Estimates from a network trained on simulations (not first-principles results)

With ML-r2SCAN+rVV10, we obtain for Cmcm ZrSi2(001) on I41/amd HfSiO4(101) a shortest film–substrate distance of 1.9 Å.